Formula & Method & Remark & Schottky barrier height for electrons [eV] \\
\hline
ZnTe (110) with a Mo (110) overlayer & ML-r2SCAN+rVV10 with HSE06 band edges & this method failed a lab check & 0.65 \\
Fd-3m LiGa(110) on F-43m CdTe(110) & ML-r2SCAN+rVV10 with HSE06 band edges & this method failed a lab check & 0.01 \\
ThSe$_{2}$ (100) with a Ti$_{2}$N (110) overlayer & ML-r2SCAN+rVV10 with HSE06 band edges & this method failed a lab check & -0.14 \\
Pm-3m RuAl(100) on F-43m BeTe(110) & ML-r2SCAN+rVV10 with HSE06 band edges & this method failed a lab check & 1.46 \\